Properties predicted by machine learning (not simulated directly):

At the ML-r²SCAN level, Zn2Ir2Ni2TiHf (P-4m2) shows a bulk resistivity × electron mean free path of 12 ×10⁻¹⁶ Ω m².